# Estimates from a network trained on simulations (not simulated directly)

Formula  Space group  System  Method  Remark  Result
C15H8BrCl2FSe  Pc, #7  -  ML-r²SCAN+rVV10 shifted to the HSE06 gap  -  direct contribution to the absorption coefficient at 589 nm 0 per μm
RbNaCdS2  I-4m2  -  ML-r²SCAN+rVV10  -  energy spacing of the two uppermost valence bands 0.01 eV
Mn3Pt2Cr3  Immm, #71  -  ML-r2SCAN  -  cohesive energy Ec 4.3 eV atom⁻¹
AlInCu3Ca  C2/c, #15  -  ML-r2SCAN  -  localized surface plasmon resonance quality factor −ε1/ε2 at 633 nm 0.5
AlSi2C2N  R3m  N on Al's site, in the growth that favours it most  ML-r²SCAN with HSE06 band edges  further charges may be stable  ΔEf(q = -1) with the Fermi energy at the VBM 10.7 eV
Sc2TeS2  R3m  -  ML-r²SCAN+rVV10 shifted to the HSE06 gap  -  refractive index at 589 nm 3.5
CdH2Cl2  C2/m, #12  -  ML-HSE06  -  estimated smallest direct band-gap energy Eg,dir 5.6 eV
In7Cr  Fm-3m, #225  -  ML-r2SCAN  -  ε2^inter(0.5 eV) 163
CuHgO2  P41212  at 300 K  ML-r²SCAN+U  -  κ_lat 5 W/m·K
Pb2FeGaTa2O12  P-1, #2  at 300 K  ML-r²SCAN+U  -  heat-capacity-weighted relative anharmonic linewidth (% of phonon frequency) 2.5
Ag2GeSeO2  Cmc21  -  ML-r2SCAN  -  cohesive energy Ec 3.6 eV atom⁻¹
Fm-3m Co2MnSn(110)/Fm-3m TaN(100)  -  -  ML-r²SCAN+rVV10  -  smallest cross-interface atomic separation 2.2 angstrom
Mn2Fe4Ge2C  I4/mmm  -  ML-r2SCAN  -  lowest Drude plasma frequency 2.3 eV
Ba2In2O5  Pmm2  -  ML-r2SCAN  -  maximum longitudinal piezoelectric strain coefficient 7 pC/N
KAcSnS4  P21/m  -  ML-r²SCAN+rVV10  -  DOS effective mass md* of the conduction band 0.8 m_0
MnSc5Zr3Sb4  P-62m, #189  -  ML-r2SCAN  -  ε″(633 nm) 15
Ti9Ir2La  I4_1/amd, #141  -  ML-r2SCAN  -  ρ 7.4 g/cc
VTi2  P2_1/m, #11  -  ML-r2SCAN  -  spin polarization P at the Fermi energy 1 %
Lu3CoSi  P213  -  ML-PBEsol  -  magnetic moment per atom 0.00 μB/atom
Mn2RuAl4  R-3  -  ML-r2SCAN  -  energy change from FM to the most stable non-FM ordering -13 meV per magnetic atom
Ta2Ni3Se8  Pbam  at 300 K  ML-r2SCAN  -  ω at 50% κph accumulation 41 cm^-1
Pd5Ag2Zr  I4/mmm, #139  -  ML-r2SCAN  -  C44 80 GPa
La3GaO6  Cmc21  -  ML-r²SCAN and HSE06  -  ionic dielectric constant 13
MgW2O10P2  Fddd, #70  -  ML-r²SCAN+U  -  magnetic moment per atom 0.00 μB/atom